Output of a DFT surrogate for possibly hypothetical materials (not calculations)

According to ML-DFT (r2SCAN), Hf4Nb2C3Ge3 [C2/c] has an estimated VBM–CBM gap of 0.00 eV.
According to ML-hybrid DFT (HSE06), a (710) slab of Ag₅Co₂F₁₂ [C2/m] (from the bulk band edges) has an ionization potential of 7.72 eV.
At the ML-r2SCAN+U level, a (111) slab of K₂MnI₄ [Ibca] (from the bulk band edges) shows an ionization potential of 6.05 eV.
According to ML-HSE06 with spin–orbit coupling, In₀.₆₈₇₅Ga₀.₃₁₂₅As₀.₃₁₂₅P₀.₆₈₇₅/Al₀.₈₇₅Ga₀.₁₂₅As₀.₆₂₅Sb₀.₃₇₅, pseudomorphic on GaAs(001) (remark: this method failed a lab check) has a conduction band offset of Al₀.₈₇₅Ga₀.₁₂₅As₀.₆₂₅Sb₀.₃₇₅ with respect to In₀.₆₈₇₅Ga₀.₃₁₂₅As₀.₃₁₂₅P₀.₆₈₇₅ of 0.31 eV.
According to ML-r2SCAN+rVV10, a (010) slab of CuScCOF₄ [P1̄] (from the bulk band edges) has an ionization potential of 6.02 eV.
According to ML-r2SCAN+rVV10, C₇H₆ClNS [P6̄] has an estimated VBM–CBM gap of 3.10 eV.
At the ML-DFT (r2SCAN) level, HfNb₁₂Ge₁₀ [Pmmm] shows a bulk resistivity at room temperature of 85 micro-ohm cm.
At the ML-DFT (r2SCAN) level, NaAl₃O₆H₂ [R3̄m] (remark: without LO-TO splitting) shows a highest Γ-point phonon frequency of 2235 cm⁻¹.
According to ML-r2SCAN+rVV10, hafnium(101̄1) (P6₃/mmc) grown on lanthanum dihydride (110) (Fm3̄m) (remark: this method failed a lab check) has an ideal work of separation (W_sep) of 1.96 J m⁻².
At the ML-DFT (r2SCAN) level, amorphous (Hf₀.₄₉Zr₀.₃₆Si₀.₁₅)O₂ (remark: a learned potential made the glass) shows an ε_s of 17.8.
At the ML-r2SCAN+rVV10 level, a (001) slab of CsKPbSnBr₂Cl₄ [P1̄] shows a surface energy γ of 0.20 J m⁻².
At the ML-DFT (r2SCAN) level, a (111̄) slab of CsRbCd₂Al₂Te₆ [C2/c] shows a surface energy γ of 0.22 J m⁻².
At the ML-r2SCAN+rVV10 level, Sr3Bi8ZnO24 [P-31m] shows a hole effective mass m_p* of 7.4 mₑ.
At the ML-r2SCAN+rVV10 level, amorphous Co43Hf25Al24Ba8 oxide (remark: a learned potential made the glass) shows an elastic modulus (E) of 110 GPa.
At the ML-r2SCAN+rVV10 level, lithium peroxide (0001) (P6₃/mmc) grown on SrCaGe(001) (Pnma) (remark: this method failed a lab check) shows an ideal work of separation (W_sep) of 3.36 J m⁻².
At the ML-DFT (r2SCAN) level, NaCa3TaO6 [R-3c] shows an estimated VBM–CBM gap of 4.52 eV.
At the ML-r2SCAN with HSE06 band edges level, interstitial H in Co2AsP3 [P21] (remark: further charges may be stable) shows an acceptor level (1-/0) above E_v of 0.78 eV.
At the ML-r2SCAN+rVV10 level, the Rh_Se–Se_Rh double antisite in SrRh₂Se₄ [Pmmn] (charge: 0) shows a close anti-site pair energy of 3.56 eV.
At the ML-r2SCAN+rVV10 level, W(110) on C-ended MoC(0001) (tungsten carbide structure) (remark: this method failed a lab check) shows a separation work of 6.59 J m⁻².
At the ML-r2SCAN+rVV10 with HSE06 band edges level, a niobium(100) contact to ML gallium(II) sulfide (remark: this method failed a lab check) shows an electron barrier height of 1.71 eV.
At the ML-DFT (r2SCAN) level, the (114) surface of SrAuSnF7 [Pmmm] shows an ionization potential of 6.71 eV.
At the ML-HSE06 with spin–orbit coupling level, silicon/gallium arsenide, pseudomorphic on Ge(001) (remark: this method failed a lab check) shows a conduction band offset of GaAs with respect to Si of 0.69 eV.
At the ML-r2SCAN+U level, MnRe₂W₅O₂₃ [P1̄] (remark: without LO-TO splitting) shows a highest Γ-point phonon frequency of 1060 cm⁻¹.
According to ML-DFT (r2SCAN), a film of crystalline MoTaN₂ on a-Al₂O₃, interfacial oxygen 7 nm⁻² (remark: a learned potential made the glass) has an unrelaxed interfacial separation energy per unit area of 3.49 J m⁻².
According to ML-hybrid DFT (HSE06), Ba4Sn5Si3O20 [P1] has an estimated VBM–CBM gap of 4.12 eV.
At the ML-DFT (r2SCAN) level, a (101) slab of Nb₂N [Pnma] shows a surface energy γ of 2.67 J m⁻².
According to ML-DFT (r2SCAN), ScZr3N [Pm-3m] has a shear modulus μ of 61 GPa.
According to ML-r2SCAN on a learned potential's paths, Ag diffusing interstitially in BaIn₂Ag₄ [Immm] (path: the easiest) has a migration energy barrier of 0.16 eV.
At the ML-r2SCAN+U and HSE06 level, Ni₂SiO₄ [Imma] shows a static relative permittivity of 8.1.
According to ML-r2SCAN+U+rVV10, the (001) surface of K7Fe9O18 [P-1] has an ionization potential of 3.94 eV.
According to ML-DFT (r2SCAN), ZnAuF4 [I4/mcm] has an estimated VBM–CBM gap of 1.37 eV.
At the ML-DFT (r2SCAN) level, SiO₂/HfO₂ (amorphous, oxide dipole layer with Y/Po = 75/25) (remark: a learned potential made the glass; this method failed a lab check; the HfO2 is largely crystalline) shows a threshold voltage shift ΔV_th of -0.684 V.